Formula & Space group & System & Method & Remark & Result \\
\hline
tetragonal Zn$_{4}$Sb$_{2}$Te$_{3}$ & P$\bar{4}$ & - & ML-r2SCAN+rVV10 & - & CBM effective mass 0.23 m_e \\
hexagonal KBaSb & P6$_{3}$mc & (21$\bar{3}$0) surface plane & ML-r2SCAN & - & surface energy 0.4 J m⁻² \\
crystalline TiMoC$_{2}$/HfSiO$_{4}$ stack, interfacial oxygen 7 nm⁻² & - & - & ML-r2SCAN & a learned potential made the glass; this method failed a lab check & effective work function 4.6 eV \\
orthorhombic AcGaN$_{2}$ & Pmmn & - & ML-r2SCAN & - & predicted band-gap energy 0.5 eV \\
hexagonal Zr$_{3}$B$_{2}$N$_{2}$ & P$\bar{6}$m2 & neutral vacancy on the nitrogen sublattice (V$_{\mathrm{N}}$), N-rich limit & ML-r2SCAN & - & E$_{f}$ 3.8 eV \\
monoclinic Cs$_{9}$Zn$_{2}$Po$_{3}$Cl$_{7}$ & Pm & - & ML-r2SCAN & - & r2SCAN high-frequency relative permittivity 3.2 \\
PtTe deposited on Ge (110) & - & - & ML-r2SCAN with HSE06 band edges & this method failed a lab check & electron Schottky barrier 0.7 eV \\
MnPd3Zn4 & P4/mmm & - & ML-r2SCAN & - & bare plasma frequency ω$_{pl}$ 5.4 eV \\
K2MoO3S & C2/m & neutral O vacancy, O-rich & ML-r2SCAN & - & E$_{f}$ 4.7 eV \\
PtSb/ZrO$_{2}$ stack & - & - & ML-r2SCAN & a learned potential made the glass; this method failed a lab check & effective work function 4.7 eV \\
tetragonal ordered Al$_{0.875}$In$_{0.125}$AgSe$_{2}$ & I$\bar{4}$c2 & - & ML-r2SCANh & - & optical permittivity ε$_{opt}$ 5.9 \\
rhombohedral Nb$_{4}$Mn$_{5}$In & R$\bar{3}$m & - & ML-r2SCAN & - & compression modulus 112 GPa \\
monoclinic Na$_{2}$As$_{2}$S$_{6}$ & P2$_{1}$/m & - & ML-r2SCAN & - & optical permittivity ε$_{opt}$ 4.5 \\
rhombohedral AlBS$_{2}$ & R$\bar{3}$m & (11$\bar{2}$3) surface plane & ML-r2SCAN+rVV10 & - & surface energy 0.2 J m⁻² \\
VIr deposited on Ga$_{2}$AsP (001) & - & - & ML-r2SCAN & - & interfacial energy 1.1 J m⁻² \\
rhombohedral ordered Hg$_{0.5}$Cd$_{0.5}$Te$_{0.5}$Se$_{0.5}$ & R3m & - & ML-r2SCAN+rVV10 & - & modulus of rigidity 13 GPa \\
crystalline WPt/HfO$_{2}$ stack & - & - & ML-r2SCAN & a learned potential made the glass & work of adhesion W$_{ad}$ for rigid separation 2.9 J m⁻² \\
orthorhombic La$_{2}$ZrO$_{5}$ & Pmmn & (010) surface plane & ML-r2SCAN+U & - & valence band maximum below the vacuum level 5.7 eV \\
Fd$\bar{3}$m ZnAl$_{2}$S$_{4}$ (111)/I4$_{1}$/amd CaCrO$_{4}$ (100) interface & - & - & ML-r2SCAN+rVV10 with HSE06 band edges & - & valence band offset ΔE$_{v}$ (positive if lower in CaCrO$_{4}$) 2.6 eV \\
TiSb$_{2}$ deposited on CdZnTe$_{2}$ (001) & - & - & ML-r2SCAN with HSE06 band edges & this method failed a lab check & electron Schottky barrier 0.7 eV \\
interface of La$_{0.5}$Bi$_{0.5}$Al$_{0.75}$Sc$_{0.25}$O$_{3}$ with SrTiO$_{3}$ on a (001) LaScO$_{3}$ substrate & - & - & an ML model of a dielectric-dependent hybrid+SOC & this method failed a lab check & valence band offset ΔE$_{v}$ (positive if lower in SrTiO$_{3}$) -0.1 eV \\
orthorhombic CaSrMgP$_{2}$ & Cmc2$_{1}$ & - & ML-r2SCAN and r2SCAN+rVV10 & - & static relative permittivity 14 \\
a-WCoBC (atomic ratio W:Co:B:C = 67:11:19:3) & - & - & ML-r2SCAN & a learned potential made the glass & formation energy 0.2 eV per atom \\
CoSi$_{2}$ deposited on AlGaN$_{2}$ (0001) & - & - & ML-r2SCAN with HSE06 band edges & this method failed a lab check & electron Schottky barrier 1.4 eV \\